A machine-learned model estimated all of the following values to approximate the stated functional; they are not calculations or measurements. Some random noise has been added.

Within the surrogate HSE06 hybrid DFT approximation, the pairing energy (energy cost of separating the pair) for neutral pair from neutral constituents for the Au–Ba complex (Au_i–Ba_Ge) in zinc blende SiGe (an ordered alloy) takes the value about 2.50 eV.
This section concerns the complex formed by interstitial B and interstitial N ($\mathrm{B_{i}}$–$\mathrm{N_{i}}$) in zinc blende GeSi (atomically ordered alloy), whose binding energy of the complex (energy cost of separating the pair) for neutral pair from neutral constituents in surrogate HSE06 hybrid DFT is 3.1 eV.
Property: binding energy (positive if they attract) (between neutral defects); system: the B_Si–Cd_Ge center in zincblende SiGe (F4̄3m, no. 216, alloy with ordered site occupancy); surrogate HSE06 hybrid DFT value: 0.8 eV.
For the Ta$_\text{Si}$-B$_\text{i}$ complex in diamond cubic Si (Fd$\bar{3}$m), the association energy (energy cost of separating the pair) for neutral defects expected from surrogate HSE06 hybrid DFT is 2.03 eV.
In this work, the binding energy (positive if they attract) (between neutral defects) for Cu incorporated on the Si sublattice adjacent to C incorporated on the Ge sublattice in zinc-blende Si0.5Ge0.5 (F-43m, cubic, ordered alloy structure) at the surrogate HSE06 hybrid DFT level is 0.7 eV.
The binding energy (positive if they attract) (between neutral defects) that surrogate HSE06 hybrid DFT assigns to Ti on Ge's site next to interstitial Ag in diamond-cubic Ge (Fd-3m) is 1.88 eV.
Note that the surrogate HSE06 hybrid DFT interstitial-to-cluster binding energy for the Ge3V complex in Si-I with an interstitial sodium atom attached (remark: all defects neutral) is 2.4 eV.
If you need the association energy (neutral defects, > 0 is attractive) for Hf on Ge's site next to In on Ge's site in diamond-cubic Ge (Fd-3m), surrogate HSE06 hybrid DFT gives 0.0 eV.
Using surrogate HSE06 hybrid DFT, we find that the interstitial detachment energy (cost of moving the added interstitial far from the cluster, all species neutral) for one zinc atom in an interstitial position added to the Te3V cluster in silicon is about 2.3 eV.
Within the surrogate HSE06 hybrid DFT approximation, the complex binding energy for neutral defects (positive if bound) for a Mn–N defect pair (Mn_Ge–N_Si) in zinc-blende Si0.5Ge0.5 (F-43m, ordered alloy) takes the value 2.1 eV.
Note on a single P4V defect in diamond-cubic germanium: total neutral-cluster binding energy with surrogate HSE06 hybrid DFT is 5.9 eV.
Result for Se on Si's site next to interstitial Al in zinc-blende SiGe (F-43m, an ordered alloy), surrogate HSE06 hybrid DFT level, binding energy of the complex (neutral defects, positive means attraction): 1.9 eV.
Turning to platinum at an interstitial site held at the Sb3V cluster in Ge (germanium), the surrogate HSE06 hybrid DFT trap binding energy (last interstitial only, all species neutral, positive if trapped) amounts to 2.8 eV.
For silver at an interstitial site held at a monovacancy with four Ge substituted in its first shell in diamond cubic Si (Fd-3m), surrogate HSE06 hybrid DFT gives the incremental binding energy (separate cluster and interstitial minus the combined complex, all neutral) as 3.83 eV.
Surrogate HSE06 hybrid DFT predicts the vacancy-dopant cluster binding energy (amount by which the neutral cluster lies below all its isolated neutral parts) for a single N2Mg2V defect in α-germanium to be 4.6 eV.
We report the surrogate HSE06 hybrid DFT interstitial-to-cluster binding energy for an interstitial vanadium atom trapped by a monovacancy with four Zn substituted in its first shell in diamond cubic Si (remark: all defects neutral) as about 2.68 eV.
